Neural-network predictions for known or invented materials:

We ran an ML model of a learned potential on amorphous 66Ga2O3–34Ta2O5 (mol%) and found that its density is 5.4 g/cm³.

When GaP(001) covered by YRh2 is calculated with ML-r²SCAN, the interface energy is -0.1 J/m².